# A fitted model's guesses for materials that may not exist

amorphous 75.4Ta2O5·24.6SiO2; ML-r2SCAN with HSE06's shift (remark: a learned potential made the glass; this method failed a lab check); predicted optical gap E_opt from Tauc extrapolation 4.76 eV
amorphous SiO2/HfO2 stack with an oxide layer whose cations are 75% lithium and 25% strontium; ML-r²SCAN (remark: a learned potential made the glass; this method failed a lab check; the HfO2 is largely crystalline); threshold voltage shift -0.965 V
triclinic Pt9Ga4Zn2Na3 (P1); ML-r²SCAN; formation energy -0.56 eV atom⁻¹
GaN covered by Nb0.9Zr0.1O2.45; ML-r2SCAN with hybrid band edges (remark: a learned potential made the glass; this method failed a lab check); conduction band offset E_c(Nb0.9Zr0.1O2.45) − E_c(GaN) 0.80 eV
amorphous Si58La24Al18 oxynitride with 20% N; an ML model of a learned potential; mass density (ρ) 3.69 g/cm³
Bi4SnO7 (Pmn21), Bi on Sn's site; ML-r2SCAN with HSE06 band edges (remark: further charges may be stable); E(0/-) - E_VBM 2.26 eV
cubic zinc indate (Fd-3m), N(O) center; ML-HSE (remark: further charges may be stable); E(+/0) - E_VBM 1.07 eV
bilayer SeAs2; ML-r2SCAN+rVV10 (remark: this method failed a lab check); W_sep 0.313 J m⁻²
amorphous 86.4SiO2·8.5Ta2O5·5.1Al2O3; ML-HSE (remark: a learned potential made the glass); predicted E_gap (incl. tail states) 5.18 eV
film of Y5Si3(0001) on Fe3Al2Si3(001); ML-r2SCAN+rVV10 (remark: this method failed a lab check); ideal work of separation 3.32 J m⁻²
monoclinic Y3LaTe6 (C2/m), (010) face; ML-r²SCAN; valence band maximum below the vacuum level 5.31 eV
Si/Al0.6875In0.3125P heterojunction grown on GaAs(001); ML-HSE06 with spin–orbit coupling (remark: this method failed a lab check); valence band offset E_v(Si) − E_v(In0.3125Al0.6875P) 0.62 eV
Cs2YAlO4 (I-4); ML-PBE0 (remark: without LO-TO splitting); highest phonon wavenumber at q = 0 (without LO–TO splitting) 787 cm^-1
monoclinic Rh2FeTe4 (C2/m); ML-r2SCAN+rVV10; formation energy -0.29 eV atom⁻¹
amorphous 71GeO2·24SnO2·5SiO2; ML-r²SCAN (remark: a learned potential made the glass); total dielectric constant (electronic + ionic) 7.6
tetragonal BiCdHf (P4/nmm), (104) face; ML-r2SCAN+rVV10; E_surf 0.83 J m⁻²
amorphous Ag12Se88; ML-r2SCAN+rVV10 (remark: a learned potential made the glass); modulus of elasticity 18.3 GPa
VS2/single-layer PtTe2 junction; ML-r2SCAN+rVV10; work per unit area to rigidly separate the interface 0.34 J m⁻²
amorphous Bi48Ti36Se16 oxide; ML-r2SCAN+rVV10 (remark: a learned potential made the glass); mass density (ρ) 6.57 g/cm³
Re(0001)/GaGeTe(0001); ML-r2SCAN+rVV10 with HSE06 band edges (remark: this method failed a lab check); φ_Bn 0.28 eV
amorphous 64.9SiO2·27.7Al2O3·7.4B2O3; ML-r2SCAN+rVV10 (remark: a learned potential made the glass); energy of formation ΔE_f -2.98 eV atom⁻¹
amorphous Zr91Al9 oxide; ML-r2SCAN+rVV10 (remark: a learned potential made the glass); energy of formation ΔE_f -3.63 eV atom⁻¹
amorphous 59.2SiO2·28.2Al2O3·12.7La2O3; ML-r²SCAN (remark: a learned potential made the glass); per-atom formation energy -3.16 eV atom⁻¹
monoclinic Li2MgSiZrN4 (P2/c); ML-HSE; predicted electronic band gap 2.93 eV